{"formula": "IrRu2Zr3", "sg": "P4/mmm, no. 123", "xc": "ML-r2SCAN", "Fermi-level density of states [per eV per atom]": 0.484}